Within ML-HSE06 + SOC, the Si0.21875Ge0.78125/Sn heterojunction, strained to GaAs (110) (remark: this method failed a lab check) is found to have a conduction band lineup (Sn measured from Si0.21875Ge0.78125) of -0.2 eV. A dilute Ir solute in bismuth-II was studied in ML-r²SCAN+rVV10, where its E_sol relative to the pure solute element equals 1.5 eV. Within ML-DFT (r2SCAN), (B,Ge)O_x-inserted amorphous SiO2/HfO2 (inserted cations: 50% B, 50% Ge) (remark: a learned potential made the glass; this method failed a lab check; the HfO2 is largely crystalline) is found to have a shift in threshold voltage of -0.15 V. Sc on In's site in La3InO6 (Cmc21) was studied in ML-r²SCAN with HSE06 band edges (remark: further charges may be stable), where its trap level E_t − E_v (0/+1) equals 0.7 eV. Within ML-DFT (r2SCAN), P and Ni on each other's sites in Ni5SrP2 (R-3m) (charge: 0) is found to have an E_f (close antisite pair) of 2.6 eV. Within ML-r²SCAN+rVV10, a-Al0.77Y0.23 (2.853 g/cc) (remark: a learned potential made the glass) is found to have an E_form of 0.0 eV/atom. monolayer ZrS2 in contact with ZrSiTe was studied in ML-r²SCAN+rVV10 with HSE06 band edges (remark: this method failed a lab check), where its n-type Schottky barrier equals 0.3 eV. Within ML-hybrid DFT (HSE06), antisite antimony on the gallium sublattice (Sb_Ga) in gallium antimonide (P6_3mc) (remark: further charges may be stable) is found to have a trap level E_t − E_v (0/+1) of 0.5 eV. Within ML-r²SCAN+rVV10, the (91-1) surface of Ga2Ba2GeSb4 (C2) (from the bulk band edges) is found to have an E_vac − E_VBM of 3.9 eV. Within ML-r²SCAN+U, CrNb2O5N (P1) is found to have a valence-band hole effective mass of 9 mₑ. IrTi2Zr (Immm) was studied in ML-DFT (r2SCAN), where its estimated band gap equals 0.0 eV. Within ML-DFT (r2SCAN), the (20-1) surface of WYO4 (C2/c) (from the bulk band edges) is found to have an E_vac − E_VBM of 5.3 eV. melt-quenched amorphous Ti0.89K0.11O1.84 was studied in ML-DFT (r2SCAN) (remark: a learned potential made the glass), where its static relative permittivity equals 28. Within ML-r²SCAN+rVV10, double-layer Mg2Al2Se5 (remark: this method failed a lab check) is found to have an ideal work of separation of 0.24 J/m^2. Within ML-DFT (r2SCAN), amorphous Y34Al34P32 oxide (remark: a learned potential made the glass) is found to have a static relative permittivity of 9. C12H34Cl2V4O2As2Pt (P-1) was studied in ML-r²SCAN+rVV10, where its valence-band hole effective mass equals 27 mₑ. Within ML-DFT (r2SCAN), GaNbHfSbPO11 (P-1) is found to have a high-frequency dielectric constant ε_∞ (r2SCAN) of 4.2. Within ML-r²SCAN+rVV10, the (01-12) surface of TmCuO2 (R-3m) (remark: 4f levels left out) is found to have an E_vac − E_VBM of 4.7 eV. Within ML-DFT (r2SCAN), melt-quenched amorphous magnesium aluminum yttrium oxynitride (Mg0.49Al0.44Y0.07O1.128N0.085) (remark: a learned potential made the glass) is found to have an E_form of -2.9 eV/atom. Antimony at the oxygen position (Sb_O) in MgBi2O5 (Pbca) was studied in ML-r²SCAN with HSE06 band edges (remark: further charges may be stable), where its trap level E_t − E_v (0/+1) equals 1.6 eV. SmRh2Ge2 (I4/mmm) was studied in ML-DFT (r2SCAN), where its intrinsic resistivity at 300 K equals 23 μΩ cm. A dilute Ir solute in bcc tungsten was studied in ML-DFT (r2SCAN), where its E_sol relative to the pure solute element equals 0.7 eV. The (0001) surface of CaSr2O3 (P-3m1) was studied in an ML model of the study of adsorption in HSE06 (starting from r²SCAN's structures), where its E_ad of O using HSE06 equals 2.0 eV. melt-quenched amorphous aluminum barium silicon oxynitride (Al0.48Ba0.3Si0.22O0.856N0.403) was studied in ML-r²SCAN+rVV10 (remark: a learned potential made the glass), where its Young modulus equals 89 GPa.